Machine-learning estimates, not calculations

When a single Lu atom replacing B in the first coordination shell of the As-on-B substitution in cubic BAs [F-43m] is calculated with surrogate HSE06, the defect-pair binding energy for As_B(+1) + Lu_B(0) → As_B–Lu_B(+1) is 0.03 eV.
We ran ML-predicted HSE06 on the In-on-Zr substitution immediately neighbouring the Cl interstitial in ZrSiO4 [I41/amd] (remark: shallow levels aren't counted) and found that its ε(+2/+1) above the valence band maximum is 0.18 eV.
We ran surrogate HSE06 on diffusing Ta interstitials in charge state 0 in SiC (3C) and found that its migration energy is 1.64 eV.
When Zr on the In site beside N substituting for O in crystalline InGaZnO4, with Ga and Zn ordered in rows is calculated with ML-predicted HSE06, the Fermi-level-dependent binding energy at mid-gap is -0.1 eV.